Estimates, from a fitted model

For each compound: ML-estimated band gap E_g [electron-volts]; ML-estimated volume per atom [Å³/atom]; ML-estimated formation energy [eV/atom]; ML-estimated static relative permittivity; ML-estimated Young modulus [GPa]
LaMnSb0.95Ta0.05O is 0.72 21.3 -1.9 20.8 81
BaZr2NaCuF13 is 4.12 14.12 -3.6 8.2 57
CuLaO<sub>0.22</sub>S<sub>2.78</sub> is 1.43 20.1 -1.5 18.0 80
As<sub>0.3</sub>P<sub>0.7</sub> is 0.18 20.3 -0.03 14.5 55
Cd0.12Pb1.88PdCl6 is 2.06 25.6 -1.1 12.0 25.5
C<sub>0.1</sub>Si<sub>0.9</sub>GeO<sub>4</sub> is 6.43 12.96 -2.5 5.6 83
Li<sub>0.2</sub>CdEr<sub>0.01</sub>P<sub>1.99</sub> is 1.64 21.7 -0.26 13.0 70
Dy<sub>3</sub>Fe<sub>2</sub>P<sub>2</sub>InS<sub>12</sub> is 1.35 21.2 -1.2 12.9 64
H<sub>2</sub>PbC<sub>2</sub>S<sub>4</sub> [P2<sub>1</sub>2<sub>1</sub>2<sub>1</sub>] is 2.63 18.09 -0.02 13.0 22.7
Rb3Na(WO4)2 is 5.57 18.54 -2.3 6.6 38.4
NaScS<sub>3</sub> is 2.16 21.4 -1.5 12.5 53
InCl3 [P63/m] is 5.03 26.8 -1.4 6.4 18.9
CaLi<sub>2</sub>SnSe<sub>4</sub> is 2.15 24.1 -1.2 13.7 39.5
ZnC<sub>2</sub>(SN)<sub>2</sub> is 4.17 18.58 0.04 6.0 22.5
Ce<sub>8</sub>Bi<sub>2</sub>O<sub>14.97</sub>Se<sub>0.03</sub> is 2.29 16.19 -3.4 24.9 138
Rb<sub>1.6</sub>K<sub>0.4</sub>BaNb<sub>2</sub>Se<sub>11</sub> is 1.56 29.8 -1.0 11.9 27.7
Ba0.82Cs0.18Fe2Se3 is 0.41 25.8 -1.0 14.3 36.8
ErIO is 4.46 23.4 -3.0 11.2 61
Nd0.94Ce0.06Se2 is 1.01 24.7 -1.8 23.2 88
La3LuS6 is 2.11 24.2 -2.4 19.6 86
Cs<sub>3</sub>PrCr<sub>3</sub>O<sub>12</sub> is 2.43 19.12 -2.3 8.6 35.1
Bi2Se2.94S0.06 is 0.42 28.2 -0.28 94 48.0
Li<sub>2</sub>Ga<sub>2</sub>SiSe<sub>6</sub> is 3.11 23.4 -0.9 8.9 47.7
Ga<sub>2</sub>SiSe<sub>3</sub> is 1.95 24.6 -0.65 9.8 40.2